Machine-learning estimates, not calculations

Within estimated r2SCAN+rVV10, a Mo2B(001)/NaCl(100) stack (remark: this method failed a lab check: work of separation) is found to have a work of separation of 0.53 J/m².
Within estimated r2SCAN+rVV10, a TiAl3(001)/HfB2(11-20) stack is found to have a work of separation of 4.19 J/m².
Within estimated r2SCAN+rVV10, a FePd(101)/rhombohedral LaAlO3(0001) stack (remark: this method failed a lab check: work of separation) is found to have a work of separation of 1.14 J/m².
Pmc21 ScAlN2(110) [wurtzite (10-10)] on C2/m ZnV2O6(001) was studied in estimated r2SCAN+rVV10, where its work of separation equals 1.7 J/m².
Within estimated r2SCAN+rVV10, a NbP(103)/NbSe3(10-1) stack is found to have a work of separation of 0.57 J/m².
a Cs2P3(111)/SnF3(100) stack was studied in estimated r2SCAN+rVV10, where its work of separation equals 0.44 J/m².
Within estimated r2SCAN+rVV10, Na(110) on top of YAlO3(010) (orthorhombic perovskite type) (remark: this method failed a lab check: a work of adhesion's change between two substrates) is found to have a work of separation of 1.78 J/m².
Within estimated r2SCAN+rVV10, a BaCu2O2(112)/SrAs(10-10) stack is found to have a work of separation of 1.7 J/m².
Within estimated r2SCAN+rVV10, a SrH2(100)/ZrGeTe4(010) stack is found to have a work of separation of 0.31 J/m².
Within estimated r2SCAN+rVV10, an Y4C5(110)/TlInTe2(110) stack (remark: this method failed a lab check: work of separation) is found to have a work of separation of 1.48 J/m².
Within estimated r2SCAN+rVV10, Pnnm NiSb2(101) on F-43m ZrCoBi(100) (remark: this method failed a lab check: work of separation) is found to have a work of separation of 1.99 J/m².
Within estimated r2SCAN+rVV10, Sb(0001) on top of ZrSiO4(101) (zircon type) (remark: this method failed a lab check: a work of adhesion's change between two substrates) is found to have a work of separation of 0.42 J/m².
Within estimated r2SCAN+rVV10, a SiC(110) [F-43m]/Sr4P2O(101) stack is found to have a work of separation of 1.21 J/m².
Within estimated r2SCAN+rVV10, a cubic ZnS(110)/Cu2ZnGeS4(110) stack is found to have a work of separation of 0.74 J/m².
Within estimated r2SCAN+rVV10, Fd-3m MgAl2O4(110) on P21/c Ca3WO6(10-1) is found to have a work of separation of 2.37 J/m².
Within estimated r2SCAN+rVV10, a V3Sb(110)/TiS3(001) stack (remark: this method failed a lab check: work of separation) is found to have a work of separation of 4.86 J/m².